Surrogate-model predictions

Cmmm Nb5B6(010) on Pnma ThSe2(100) was studied in ML-estimated r2SCAN+rVV10 (remark: this method failed a lab check: work of separation), where its work of separation equals 2.1 J/m².
Within ML-estimated r2SCAN+rVV10, the In(101) (I4/mmm)/BeS(111)B (F-43m) interface (remark: this method failed a lab check: work of separation) is found to have a work of separation of 0.6 J/m².
the Ba2ZrS4(001) (I4/mmm)/YF3(010) (Pnma) interface was studied in ML-estimated r2SCAN+rVV10, where its work of separation equals 0.3 J/m².
Within ML-estimated r2SCAN+rVV10, the Nb3S4(11-20) (P6_3/m)/LuN(100) (Fm-3m) interface (remark: this method failed a lab check: work of separation) is found to have a work of separation of 1.1 J/m².